La3Hf6In4Au (P1); ML-DFT-r2SCAN; rms Fermi velocity: 2.14 ×10⁵ m/s